Surrogate-model predictions

At the estimated HSE06 level, the nearest-neighbour pair of Ba on the B sublattice and F substituting for N in hexagonal BN (remark: shallow levels aren't counted) shows a +1/0 thermodynamic level (from VBM) of 3.91 eV.
At the ML-predicted HSE06 level, a complex of an O_Zr substitution and an extra, interstitial nickel atom in monoclinic ZrO2 [P21/c] (remark: shallow levels aren't counted) shows a -3/-4 ionization level above the VBM of 4.32 eV.